Rough figures, taken from calculations and perturbed at random

According to approximate HSE06, a S atom occupying an O lattice site complexed with the Li interstitial (S<sub>O</sub>–Li<sub>i</sub>) in monoclinic HfO<sub>2</sub> (remark: S_O–Li_i(+5) may not be converged; a level of S_O–Li_i may be missing) has a (3+/5+) defect level above the top of the valence band of 0.87 eV.